# Approximate values from a learned model for known or invented materials

Compound & Space group & Method & Remark & Result \\
\hline
amorphous hafnium titanium oxide (Ti/(Hf+Ti) = 0.04) & - & ML-r2SCAN meta-GGA & a learned potential made the glass & static relative permittivity 19.6 \\
Mg$_{14}$NiFeO$_{16}$ & Pmmm, No. 47 & ML-r²SCAN+rVV10 and HSE06 & - & high-frequency dielectric constant 3.19 \\